Rough figures, taken from calculations and perturbed at random

With approximate HSE06, we obtain for F at an interstitial site in the first coordination shell of the Ge-on-In substitution in bixbyite In2O3 (Ia-3) (remark: Ge_In–F_i can rearrange into a lower defect) a transition level for +1/0 relative to the VBM of 0.89 eV.
Calculations on a complex of substitutional Ca on the Hf sublattice and W in place of one Hf atom in monoclinic HfO2 with approximate HSE06 (remark: the host may rearrange around Ca_Hf–W_Hf(+3); the host may rearrange around Ca_Hf–W_Hf(+2)) yield a thermodynamic charge transition level (+3/+2) from the valence band of 0.15 eV.
With approximate HSE06, we obtain for Ga on As's site next to In on Ga's site in zinc-blende GaAs a transition level above valence band (-1/-2) of 1.09 eV.
Calculations on the Li_Mg-H_i complex in rock-salt MgO with approximate HSE06 yield a 0/-2 level relative to the VBM of 5.21 eV.
Calculations on the 1NN complex of a single Cl atom replacing O with an extra H atom between lattice sites in cuprite (Cu2O) with approximate HSE06 yield a E(+2/+1) − E_VBM of 0.8 eV.
Calculations on the C_O-Zr_Ga pair in β-Ga2O3 with approximate HSE06 (remark: C_O–Zr_Ga(+4) has rearranged away from the named sites; C_O–Zr_Ga(+4) may not be converged) yield a transition level above valence band (+4/+1) of 1.91 eV.
Calculations on N on the O sublattice next to substitutional P on the Si site in hafnon, HfSiO4 with approximate HSE06 yield a 0/-2 thermodynamic level (from VBM) of 6.38 eV.
With approximate HSE06, we obtain for substitutional F on the O site in the first coordination shell of the Zr-on-Al substitution in alpha-Al2O3 (R-3c) a transition level above valence band (0/-1) of 6.72 eV.
Calculations on a nearest-neighbor pair of an extra, interstitial O atom and substitutional Ge on the La sublattice in hexagonal La2O3 with approximate HSE06 yield a +1/-1 ionization level above the VBM of 1.52 eV.